{"formula": "Al3AuZr12", "sg": "No. 123", "xc": "ML-r2SCAN", "G [GPa]": 53}
{"formula": "NbGaBa2O6", "sg": "No. 225", "case": "W_Nb center", "xc": "ML-r²SCAN with HSE06 band edges", "remark": "further charges may be stable", "(-1/0) charge transition level above the VBM [eV]": 4.28}
{"formula": "amorphous In77B18H5 at 2.066 g/cm³", "xc": "ML-r²SCAN+rVV10", "remark": "a learned potential made the glass", "elastic modulus (E) [GPa]": 51.9}
{"formula": "tantalum nitride (10-10) (P-62m)/tetragonal copper gallium sulfide (110) interface, coincidence cell 2", "xc": "ML-r²SCAN+rVV10", "remark": "this method failed a lab check", "interfacial work of separation [J m-2]": 2.25}
{"formula": "TaHgO3F(001) slab", "sg": "No. 2", "case": "from the bulk band edges", "xc": "ML-r2SCAN", "ionization energy [eV]": 7.77}
{"formula": "hexagonal molybdenum disulfide (0001) on top of cubic germanium (110), coincidence cell 2", "xc": "ML-r²SCAN+rVV10 with HSE06 band edges", "valence-band edge of MoS2 above that of Ge [eV]": -0.80}
{"formula": "InMgAt5", "sg": "No. 82", "xc": "ML-r²SCAN+rVV10", "estimated E_g [eV]": 1.72}
{"formula": "TiNi2Si2O8", "sg": "No. 2", "xc": "ML-HSE06", "electronic dielectric constant": 3.66}
{"formula": "ZrAgAu6", "sg": "C2/m", "xc": "ML-r2SCAN", "estimated E_g [eV]": 0.00}
{"formula": "barium hexafluorohafnate", "sg": "No. 225", "xc": "ML-r2SCAN", "compression modulus [GPa]": 44.0}
{"formula": "orthorhombic germanium monosulfide (001)/hexagonal molybdenum diselenide (0001) interface", "xc": "ML-r²SCAN+rVV10", "remark": "this method failed a lab check", "interfacial work of separation [J m-2]": 0.28}
{"formula": "a-Bi23.1Si14.7O58.5N3.7", "xc": "an ML model of a learned potential", "density [g/cm3]": 5.02}
{"formula": "lead (100)/1L gallium telluride contact", "xc": "ML-r²SCAN+rVV10", "work per unit area to rigidly separate the interface [J m-2]": 0.28}
{"formula": "double-layer MgTl2Te4", "xc": "ML-r²SCAN+rVV10", "remark": "this method failed a lab check", "work of adhesion [J m-2]": 0.286}
{"formula": "BeAg2GeS4", "sg": "No. 82", "case": "V_Ag[0] center, Ag-rich", "xc": "ML-r2SCAN", "formation energy E_f [eV]": 1.06}
{"formula": "IrCaGeO6", "sg": "No. 163", "xc": "ML-r2SCAN", "electron band mass [m_0]": 2.68}
{"formula": "crystalline AuMo on a-SiO2", "xc": "ML-r2SCAN", "remark": "a learned potential made the glass; this method failed a lab check", "effective workfunction Φ_eff [eV]": 4.50}
{"formula": "P21/c As2S3(010) on I-42d CuAlS2(110)", "xc": "ML-r²SCAN+rVV10 with HSE06 band edges", "valence-band edge of As2S3 above that of CuAlS2 [eV]": -0.67}
{"formula": "orthorhombic hafnium monosilicide (110)/hexagonal CaTa4O11 (10-12) stack", "xc": "ML-r²SCAN+rVV10 with HSE06 band edges", "remark": "this method failed a lab check", "n-type SBH [eV]": 0.92}
{"formula": "NiZn2Y5", "sg": "No. 140", "xc": "ML-r2SCAN", "formation energy [eV/atom]": -0.24}
{"formula": "InScO3", "sg": "No. 148", "case": "V_O center, Δμ at the growth limit of lowest defect ΔH_f", "xc": "ML-r²SCAN with HSE06 band edges", "remark": "further charges may be stable", "defect formation enthalpy with the Fermi energy at midgap [eV]": 1.26}
{"formula": "AgRbSb2O6", "sg": "No. 63", "xc": "ML-r2SCAN", "compression modulus [GPa]": 73}
{"formula": "GaCuLa", "sg": "No. 164", "xc": "ML-r2SCAN", "G [GPa]": 23.1}
{"formula": "a-Ag-Te-Ga (44 at.% Te and 6 at.% Ga, balance Ag)", "xc": "ML-r²SCAN+rVV10", "remark": "a learned potential made the glass", "elastic modulus (E) [GPa]": 35.9}
{"formula": "AlMnRu2", "sg": "No. 225", "case": "paired Mn-on-Al and Al-on-Mn antisites, charge: 0", "xc": "ML-r2SCAN", "E_f (close antisite pair) [eV]": 1.03}
{"formula": "lead metastannate–yttrium indium oxide heterointerface (substrate: PrScO3(001))", "xc": "an ML model of a dielectric-dependent hybrid + spin-orbit coupling", "remark": "this method failed a lab check", "conduction-band edge of YInO3 above that of PbSnO3 [eV]": 1.29}
{"formula": "FeGa3Cr2La4", "sg": "No. 2", "xc": "ML-r²SCAN, quasi-harmonic to first order", "r²SCAN orientation-averaged coefficient of linear thermal expansion at 300 K [10⁻⁶/K]": 13.6}
{"formula": "hexagonal cadmium sulfide (11-20)/orthorhombic InGaN2 (010) [wurtzite (10-10)] interface", "xc": "ML-r²SCAN+rVV10", "remark": "this method failed a lab check", "interfacial work of separation [J m-2]": 1.20}
{"formula": "Bi4Pd6Sr", "sg": "No. 187", "xc": "ML-r2SCAN", "formation energy [eV/atom]": -0.40}
{"formula": "CuY3GeSe7", "sg": "No. 173", "case": "Mg_Y center", "xc": "ML-r²SCAN with HSE06 band edges", "remark": "further charges may be stable", "(-1/0) charge transition level above the VBM [eV]": 0.39}
{"formula": "YBi7Si8O28", "sg": "C2", "xc": "ML-HSE06", "estimated E_g [eV]": 4.39}
{"formula": "La3CBi(130) slab", "sg": "No. 63", "xc": "ML-r2SCAN", "E_surf [J m-2]": 0.59}